None of the values below was calculated or measured; each is a machine-learned estimate of what the named method would yield. Some random noise has been added.

In ML-hybrid DFT (HSE06), the binding energy (positive if they attract) (between neutral defects) associated with a zirconium–selenium defect pair (Zr_i–Se_Si) in diamond cubic Si (Fd-3m, #227) is 1.1 eV.
For the association energy (neutral pair from neutral constituents, isolated defects minus complex) for the Al_Ge–Na_Si complex in zinc-blende Si0.5Ge0.5 (alloy with ordered site occupancy), the ML-hybrid DFT (HSE06) value is 1.06 eV.
For a single Te2V defect in diamond-cubic Ge (Fd-3m) after capturing the O interstitial, ML-hybrid DFT (HSE06) gives the interstitial trapping energy (energy before capture minus energy after, neutral charge states throughout) as 1.61 eV.
Method: ML-hybrid DFT (HSE06); property: incremental binding energy (separate cluster and interstitial minus the combined complex, all neutral); structure: a dopant-vacancy complex of composition SiV in diamond-cubic Ge (Fd-3m) after capturing the Ru interstitial; value: 4.5 eV.
Property: interstitial-to-cluster binding energy; system: the complex formed when the W interstitial joins a complex of one vacancy and four Ga on adjoining lattice sites in Si (remark: all defects neutral); ML-hybrid DFT (HSE06) value: 2.0 eV.
Estimated association energy (positive if bound) for neutral defects for the complex formed by interstitial fluorine and a substitutional magnesium dopant in diamond cubic silicon (Fd-3m) (ML-hybrid DFT (HSE06)): about 1.7 eV.
ML-hybrid DFT (HSE06) pair binding energy (neutral defects, positive if bound) for a nearest-neighbor Feᵢ–Sr_Ge pair in α-Ge: 2.6 eV.
The value we adopt for the ML-hybrid DFT (HSE06) total binding energy of the vacancy-centred In2Zn2V cluster in diamond-cubic Ge (Fd-3m) (remark: all defects neutral) is 3.7 eV.
The short answer is that the ML-hybrid DFT (HSE06) pairing energy (isolated defects minus complex) for neutral defects for bismuth on a lattice site adjacent to the nickel interstitial in Ge is 0.56 eV.
